Formula; Space group; System; Method; Valence band maximum below the vacuum level [eV]
BaCaMgAsP; Cmc21; (100) surface, from the bulk band edges; ML-r2SCAN+rVV10; 3.8
triclinic Ca2GaTaO6; P-1, #2; (010) face, from the bulk band edges; ML-DFT (r2SCAN); 6.8
hexagonal tungsten dinitride; P6_3cm, #185; (10-10) face, from the bulk band edges; ML-DFT (r2SCAN); 5.5
BaZn3Sn4O12; Im-3; (310) surface, from the bulk band edges; ML-hybrid DFT (HSE06); 7.3
monoclinic NaCrTi2O6; C2/c, #15; (001) face, from the bulk band edges; ML-hybrid DFT (HSE06); 6.4
orthorhombic Ca2NbN3; Cmce, #64; (113) face, from the bulk band edges; ML-hybrid DFT (HSE06); 4.0
Ni4PdO6; R-3c; (01-12) surface, from the bulk band edges; ML-hybrid DFT (HSE06); 6.3
tetragonal AGGS; I-4, #82; (100) face, from the bulk band edges; ML-r2SCAN+rVV10; 7.0
rhombohedral CsKPbTiO4; R3, #146; (01-12) face, from the bulk band edges; ML-r2SCAN+U; 4.6
monoclinic Ba4LaV2CrO12; P2_1, #4; (10-2) face, from the bulk band edges; ML-hybrid DFT (HSE06); 4.8
cubic rubidium hexachlorotellurate; Fm-3m, #225; (331) face, from the bulk band edges; ML-hybrid DFT (HSE06); 6.8
monoclinic SrFe(PO4)F2; P2_1/c, #14; (010) face, from the bulk band edges; ML-hybrid DFT (HSE06); 7.3